Task: estimate the ML-r2SCAN+rVV10 result for W24.4B1O74.6 glass (remark: a learned potential made the glass).
Answer: formation energy -2.20 eV/atom

Q: What does ML-r2SCAN+rVV10 give for amorphous Ti27Hf24Nb25Ta24 oxide (remark: a learned potential made the glass)?
A: The formation energy is -3.20 eV/atom.

Q: What does ML-r2SCAN+rVV10 give for Ta9.7Al9.3Zr9.3Si5O66.7 glass (remark: a learned potential made the glass)?
A: The formation energy is -3.23 eV/atom.

Q: What does ML-r2SCAN+rVV10 give for HfInSe glass (atomic ratio Hf:In:Se = 21:10:69) (remark: a learned potential made the glass)?
A: The formation energy is -1.05 eV/atom.

Task: estimate the ML-r2SCAN+rVV10 result for Zr12Sn12.3In10.9O64.9 glass (remark: a learned potential made the glass).
Answer: formation energy -2.43 eV/atom

Q: What does ML-r2SCAN+rVV10 give for Ti18.2Si16.8O54.5N10.4 glass (remark: a learned potential made the glass)?
A: The formation energy is -2.80 eV/atom.

Q: What does ML-r2SCAN+rVV10 give for GaGeSiTe glass (atomic ratio Ga:Ge:Si:Te = 18:13:18:51) (remark: a learned potential made the glass)?
A: The formation energy is -0.07 eV/atom.

Task: estimate the ML-r2SCAN+rVV10 result for amorphous C39N35Si24H2 at 2.903 g/cm³ (remark: a learned potential made the glass).
Answer: formation energy -0.32 eV/atom

Q: What does ML-r2SCAN+rVV10 give for amorphous Si89Mg11 oxynitride with 48% N (remark: a learned potential made the glass)?
A: The formation energy is -1.97 eV/atom.

Task: estimate the ML-r2SCAN+rVV10 result for amorphous Si75N21H4 at 2.618 g/cm³ (remark: a learned potential made the glass).
Answer: formation energy -0.15 eV/atom

Task: estimate the ML-r2SCAN+rVV10 result for GeSbTe glass (atomic ratio Ge:Sb:Te = 41:11:48) (remark: a learned potential made the glass).
Answer: formation energy 0.08 eV/atom

Task: estimate the ML-r2SCAN+rVV10 result for amorphous Ge16Ga4Sb2Se78 (remark: a learned potential made the glass).
Answer: formation energy -0.13 eV/atom

Task: estimate the ML-r2SCAN+rVV10 result for GeSiAsSe glass (atomic ratio Ge:Si:As:Se = 9:70:7:14) (remark: a learned potential made the glass).
Answer: formation energy 0.06 eV/atom

Task: estimate the ML-DFT (r2SCAN) result for amorphous N64B21Si15 (remark: a learned potential made the glass).
Answer: formation energy -0.86 eV/atom

Task: estimate the ML-r2SCAN+rVV10 result for AgTeSe glass (atomic ratio Ag:Te:Se = 9:8:83) (remark: a learned potential made the glass).
Answer: formation energy 0.09 eV/atom

Q: What does ML-r2SCAN+rVV10 give for amorphous Si67Zr17Al9Mg7 oxynitride with 34% N (remark: a learned potential made the glass)?
A: The formation energy is -2.38 eV/atom.

Q: What does ML-DFT (r2SCAN) give for non-crystalline FeCoY (atomic ratio Fe:Co:Y = 80:15:5) (remark: a learned potential made the glass)?
A: The formation energy is 0.09 eV/atom.

Q: What does ML-r2SCAN+rVV10 give for Lu24Hf18.1O28.9N28.9 glass (remark: a learned potential made the glass)?
A: The formation energy is -2.68 eV/atom.

Q: What does ML-r2SCAN+rVV10 give for amorphous Al91Zr9 oxide (remark: a learned potential made the glass)?
A: The formation energy is -3.27 eV/atom.

Q: What does ML-r2SCAN+rVV10 give for Sn22.3Ti8.5Ga1.7In1.4O66.2 glass (remark: a learned potential made the glass)?
A: The formation energy is -2.14 eV/atom.

Q: What does ML-DFT (r2SCAN) give for non-crystalline IrSnPt (atomic ratio Ir:Sn:Pt = 42:39:19) (remark: a learned potential made the glass)?
A: The formation energy is -0.07 eV/atom.

Task: estimate the ML-r2SCAN+rVV10 result for amorphous Zr65Ta22Ba13 oxide (remark: a learned potential made the glass).
Answer: formation energy -3.50 eV/atom

Task: estimate the ML-r2SCAN+rVV10 result for Si17.5Al11W5.8O59.1N6.6 glass (remark: a learned potential made the glass).
Answer: formation energy -2.65 eV/atom

Task: estimate the ML-r2SCAN+rVV10 result for amorphous C68H30Si2 at 2.087 g/cm³ (remark: a learned potential made the glass).
Answer: formation energy 0.28 eV/atom

Q: What does ML-r2SCAN+rVV10 give for Ti13.4Nb9.5Ca8.8La3.5O64.7 glass (remark: a learned potential made the glass)?
A: The formation energy is -3.28 eV/atom.

Q: What does ML-r2SCAN+rVV10 give for amorphous Ba48Al36Si16 oxide (remark: a learned potential made the glass)?
A: The formation energy is -3.22 eV/atom.

Q: What does ML-r2SCAN+rVV10 give for amorphous Si57Ni43 oxide (remark: a learned potential made the glass)?
A: The formation energy is -2.56 eV/atom.

Q: What does ML-r2SCAN+rVV10 give for InGeS glass (atomic ratio In:Ge:S = 36:16:48) (remark: a learned potential made the glass)?
A: The formation energy is -0.44 eV/atom.

Q: What does ML-r2SCAN+rVV10 give for amorphous Ga42Ta34Sc24 oxide (remark: a learned potential made the glass)?
A: The formation energy is -2.83 eV/atom.

Q: What does ML-r2SCAN+rVV10 give for Hf28.1Sr10.9O48.8N12.2 glass (remark: a learned potential made the glass)?
A: The formation energy is -3.21 eV/atom.

Task: estimate the ML-r2SCAN+rVV10 result for Si19.9B7.7Lu4.5P2.8O65.1 glass (remark: a learned potential made the glass).
Answer: formation energy -2.92 eV/atom

Task: estimate the ML-r2SCAN+rVV10 result for amorphous Mo48Nb23Se29 (remark: a learned potential made the glass).
Answer: formation energy -0.16 eV/atom